compound & space group & case & theory & remark & result \\
\hline
β-Ga$_{2}$O$_{3}$/β-Ga$_{1.75}$Al$_{0.25}$O$_{3}$ interface on β-Al$_{0.75}$In$_{0.25}$GaO$_{3}$(010) & - & - & an ML model of a dielectric-dependent hybrid with spin–orbit coupling & this method failed a lab check & conduction band step from β-Ga$_{2}$O$_{3}$ to β-Al$_{0.25}$Ga$_{1.75}$O$_{3}$ 0.2 eV \\
Mg$_{4}$Sb$_{2}$O$_{9}$ & P-3c1 & $\mathrm{Sb_{i}}$, in the growth regime where the defect forms most readily & ML-r2SCAN with HSE06 band edges & further charges may be stable & E$_{form}$ (E$_{F}$ at midgap) 4.2 eV \\
PaGdO$_{4}$ & I4$_{1}$/a & - & ML-HSE06 & - & predicted bandgap energy 4.9 eV \\
YSn$_{3}$ on top of GaAs(001) & - & - & ML-r2SCAN with HSE06 band edges & this method failed a lab check & electron barrier height 0.3 eV \\
bilayer Nb3WSe8 & - & - & ML-r2SCAN+rVV10 & this method failed a lab check & work of adhesion 0.37 J/m² \\
Ga$_{0.25}$Al$_{0.75}$As/Al$_{0.5}$In$_{0.5}$P interface on InP(001) & - & - & ML-HSE06 with spin–orbit coupling & this method failed a lab check & conduction band step from Al$_{0.75}$Ga$_{0.25}$As to In$_{0.5}$Al$_{0.5}$P -0.1 eV \\
SiOSe & P2$_{1}$/c & $\mathrm{Se_{O}}$ & ML-HSE06 & further charges may be stable & acceptor ionization energy (0/−) 3.9 eV \\
β-AlGa$_{0.5}$In$_{0.5}$O$_{3}$/β-Ga$_{1.25}$Al$_{0.75}$O$_{3}$ interface on β-Al$_{0.75}$Ga$_{1.25}$O$_{3}$(−201) & - & - & an ML model of a dielectric-dependent hybrid with spin–orbit coupling & this method failed a lab check & conduction band step from β-AlIn$_{0.5}$Ga$_{0.5}$O$_{3}$ to β-Al$_{0.75}$Ga$_{1.25}$O$_{3}$ 0.4 eV \\
Si3N4 & Fd-3m & Ti on Si's site & ML-r2SCAN with HSE06 band edges & further charges may be stable & acceptor ionization energy (0/−) 4.2 eV \\
SrMoF5 & C2/c & - & ML-r2SCAN+U & - & hole effective mass 14 m₀ \\
YSrLiS$_{3}$ & C2/m & neutral $\mathrm{V_{Li}}$, Li-rich regime & ML-r2SCAN+rVV10 & - & formation energy 3.6 eV \\
β-Al0.25Ga1.75O3/β-Al1.25In0.25Ga0.5O3 on β-Al0.75In0.5Ga0.75O3(001) & - & - & an ML model of a dielectric-dependent hybrid with spin–orbit coupling & this method failed a lab check & valence band step from β-Al$_{1.25}$In$_{0.25}$Ga$_{0.5}$O$_{3}$ to β-Al$_{0.25}$Ga$_{1.75}$O$_{3}$ 0.3 eV \\
Pd4Au5 & I4/mmm & (301) surface & ML-RPBE & - & ΔE_O (RPBE) 2.0 eV \\
InNiF$_{5}$ & C2/c & - & ML-r2SCAN+U and HSE06 & - & clamped-ion dielectric permittivity ε(∞) 2.2 \\
Au$_{5}$RuLa$_{2}$ & I4 & (1 3 0) surface plane & ML-r2SCAN+rVV10 & - & surface energy per unit area 1.1 J/m² \\
melt-quenched amorphous Cr$_{77}$H$_{23}$ (2.624 g/cm3) & - & - & ML-r2SCAN+rVV10 & a learned potential made the glass & elastic modulus (E) 207 GPa \\
GaAs/In$_{0.25}$Al$_{0.0625}$Ga$_{0.6875}$As interface on In$_{0.5625}$Ga$_{0.4375}$P(001) & - & - & ML-HSE06 with spin–orbit coupling & this method failed a lab check & valence band step from In$_{0.25}$Al$_{0.0625}$Ga$_{0.6875}$As to GaAs 0.0 eV \\
Cu(111) on a fluorite-type CdF$_{2}$(110) substrate & - & - & ML-r2SCAN+rVV10 with HSE06 band edges & - & electron barrier height 0.9 eV \\
Sc$_{3}$MgGeN$_{5}$ & P2/m & - & ML-r2SCAN & - & predicted bandgap energy 0.7 eV \\
MnFe15 & Pm-3m & - & ML-r2SCAN & - & average linear thermal expansivity at T = 300 K 12 ×10⁻⁶ K⁻¹ \\
melt-quenched amorphous In$_{2}$O$_{3}$-HfO$_{2}$-SnO$_{2}$ (29.9 mol% In$_{2}$O$_{3}$ and 11.7 mol% SnO$_{2}$, balance HfO$_{2}$) & - & - & ML-r2SCAN+rVV10 & a learned potential made the glass & elastic modulus (E) 125 GPa \\
melt-quenched amorphous Ge$_{38}$Se$_{54}$Te$_{8}$ & - & - & ML-r2SCAN+rVV10 & a learned potential made the glass & ΔE$_{form}$ -0.1 eV per atom \\
Ru$_{3}$Ta$_{2}$Ge$_{2}$ & R3m & - & ML-r2SCAN & - & static ε$_{r}$ 50 \\
melt-quenched amorphous Ge$_{44}$Sb$_{16}$Te$_{40}$ & - & - & ML-r2SCAN & a learned potential made the glass & static dielectric constant 33 \\
melt-quenched amorphous Hf$_{0.78}$Zr$_{0.12}$Si$_{0.1}$O$_{x}$N$_{y}$ (N/(N+O) = 0.11) & - & - & ML-r2SCAN+rVV10 & a learned potential made the glass & ρ 8.5 g/cc \\
Nd$_{3}$SrTe$_{4}$ & R-3m & (10-14) surface plane & an ML model of the study of adsorption in HSE06 (starting from r2SCAN's structures) & - & H adsorption energy (HSE06) 0.0 eV \\
Rh$_{8}$V$_{3}$Zn & Iba2 & single V ↔ Zn site swap, charge: 0 & ML-r2SCAN+U & - & E$_{f}$ (close antisite pair) 0.1 eV \\
Ti4AuZnGa10 & P4/mmm & (221) surface & ML-RPBE & - & energy of adsorption of OOH (GGA-RPBE) 2.7 eV \\
InZr$_{3}$Ho$_{4}$Li$_{4}$SbO$_{18}$ & C2 & - & ML-r2SCAN & without LO-TO splitting & highest phonon wavenumber at q = 0 (without LO–TO splitting) 711 1/cm \\
Bi$_{5}$AgSe$_{8}$ & P2$_{1}$/m & - & ML-r2SCAN and r2SCAN+rVV10 & - & clamped-ion dielectric permittivity ε(∞) 15 \\
amorphous Pr0.5Ga0.5O0.91N0.39 on GaN & - & - & ML-r2SCAN with hybrid band edges & a learned potential made the glass; this method failed a lab check; 4f levels left out & conduction-edge offset (Pr$_{0.5}$Ga$_{0.5}$O$_{0.91}$N$_{0.39}$ minus GaN) 0.8 eV \\
RhNiAgF$_{6}$ & I4mm & - & ML-r2SCAN+U & - & electron band mass 4 m₀ \\